Predictions of a model fitted to DFT (not simulated directly)

[ML-r²SCAN+rVV10] Ba(H2AsO2)2 in Cm: predicted ∂Eg/∂(ln V) = 1.00 eV
[ML-r2SCAN] Ba2MgCrN4 in Pmmn: predicted ∂Eg/∂(ln V) = -1.05 eV
[ML-r²SCAN+U] Ba2Sr2Zr5SiO16 in P42/m: predicted ∂Eg/∂(ln V) = -2.69 eV
[ML-r²SCAN+rVV10] ordered Ba0.5Sr0.5P2H4O4 in Immm: predicted ∂Eg/∂(ln V) = 1.15 eV
[ML-r2SCAN] SrGa2Ge2O8 in P-3: predicted ∂Eg/∂(ln V) = -2.95 eV
[ML-r²SCAN+rVV10] CaZnSe2 in P-4m2: predicted ∂Eg/∂(ln V) = -2.02 eV
[ML-r²SCAN+rVV10] Ga2V4O9 in P-3c1: predicted ∂Eg/∂(ln V) = 1.24 eV
[ML-r2SCAN] Ga6(AlO3)5F3 in P63/m: predicted ∂Eg/∂(ln V) = -9.70 eV
[ML-r²SCAN+rVV10] Cs4VCuTe2S5 in Fddd: predicted ∂Eg/∂(ln V) = 0.26 eV
[ML-r2SCAN] Ba3TeO6 in P21/c: predicted ∂Eg/∂(ln V) = -6.08 eV
[ML-r2SCAN] AgBi3Te3O2 in P21/c: predicted ∂Eg/∂(ln V) = 0.09 eV
[ML-r2SCAN] MgIn2Ge3Te2 in P-1: predicted ∂Eg/∂(ln V) = -4.11 eV
[ML-r2SCAN] BaScIrSeS2 in Cmcm: predicted ∂Eg/∂(ln V) = 0.31 eV
[ML-r²SCAN+U+rVV10] Gd2V2O7 in C2: predicted ∂Eg/∂(ln V) = 0.71 eV
[ML-r²SCAN+rVV10] SrMg2As2 in I4/mmm: predicted ∂Eg/∂(ln V) = 1.99 eV
[ML-r2SCAN] Ca6Ge2O in Fm-3m: predicted ∂Eg/∂(ln V) = 0.89 eV